Properties predicted by machine learning for possibly hypothetical materials (not first-principles results)

ML-HSE06 + SOC gives CdTe/CdS₁₋ₓTeₓ (x = 0.75) grown on Hg₀.₂₅Mg₀.₇₅Se(110) (remark: this method failed a lab check) a CBO (CdS₀.₂₅Te₀.₇₅ relative to CdTe) of -0.20 eV.
ML-HSE06 + SOC predicts that Al₀.₆₈₇₅Ga₀.₃₁₂₅As₀.₂₅P₀.₆₂₅Sb₀.₁₂₅/AlAs grown on InP(001) (remark: this method failed a lab check) has a CBO (AlAs relative to Al₀.₆₈₇₅Ga₀.₃₁₂₅As₀.₂₅P₀.₆₂₅Sb₀.₁₂₅) of 0.15 eV.
ML-HSE06 + SOC gives AlP/HgₓCd₁₋ₓS (x = 0.5) grown on AlAs(110) (remark: this method failed a lab check) a CBO (Hg₀.₅Cd₀.₅S relative to AlP) of -0.95 eV.
ML-HSE06 + SOC gives Zn0.1875Cd0.8125Se/In0.9375Al0.0625P on In0.375Al0.625As(001) (remark: this method failed a lab check) a CBO (In₀.₉₃₇₅Al₀.₀₆₂₅P relative to Zn₀.₁₈₇₅Cd₀.₈₁₂₅Se) of 0.38 eV.
ML-HSE06 + SOC predicts that In0.1875Ga0.8125As0.6875Sb0.3125/CdS on GaP0.1875Sb0.8125(001) (remark: this method failed a lab check) has a CBO (CdS relative to In₀.₁₈₇₅Ga₀.₈₁₂₅As₀.₆₈₇₅Sb₀.₃₁₂₅) of -0.06 eV.
ML-HSE06 + SOC predicts that AlP/Ge grown on GaAs(001) (remark: this method failed a lab check) has a CBO (Ge relative to AlP) of 0.43 eV.
ML-HSE06 + SOC gives In0.5Ga0.5As0.9375Sb0.0625/AlAs0.625Sb0.375 on InP(110) (remark: this method failed a lab check) a CBO (AlAs₀.₆₂₅Sb₀.₃₇₅ relative to In₀.₅Ga₀.₅As₀.₉₃₇₅Sb₀.₀₆₂₅) of 0.84 eV.
ML-HSE06 + SOC predicts that Zn₁₋ₓGeₓ (x = 0.5625)/GaAs₁₋ₓSbₓ (x = 0.125) grown on Si₀.₅Ge₀.₅(001) (remark: this method failed a lab check) has a CBO (GaAs₀.₈₇₅Sb₀.₁₂₅ relative to Zn₀.₄₃₇₅Ge₀.₅₆₂₅) of -0.08 eV.